Surrogate-model predictions

{"formula": "Ti5Te4(100)/Sr3SnO(100)", "xc": "ML-r2SCAN+rVV10", "W_sep [J/m2]": 0.71}
{"formula": "cubic CdSe(110)/NaI(100)", "xc": "ML-r2SCAN+rVV10", "W_sep [J/m2]": 0.2}
{"formula": "P42/mnm CrO2(110) on I-42d CdSiAs2(101)", "xc": "ML-r2SCAN+rVV10", "remark": "this method failed a lab check: work of separation", "W_sep [J/m2]": 0.89}
{"formula": "Pm-3m YPt3(110) on P63/mmc InGaO3(11-20)", "xc": "ML-r2SCAN+rVV10", "remark": "this method failed a lab check: work of separation", "W_sep [J/m2]": 2.23}